We note that H6B5Se5I2 has an ML-estimated mean atomic volume of 22 Å³.
As for AsSe2Cl11, its ML-estimated thermal conductivity is 0.84 W/(m K).
pretty sure the ML-estimated bandgap of SrB2P4O14 is 6.87 electron-volts
Correction: the ML-estimated atomic volume of Ca2Sc2B4O11 is 10.8 Å³.
Recall that the ML-estimated bulk modulus B of Mg0.92Ti0.08Si is 69 GPa.
Zn3Cr2Si3O12 displays an ML-estimated volume per atom of 10.2 Å³/atom.
As a reference point, Hg1.6H0.4PO3F has an ML-estimated band gap of 3.48 eV.
<!-- La1.55Bi0.45S3 ML-estimated fundamental band gap: 1.73 eV -->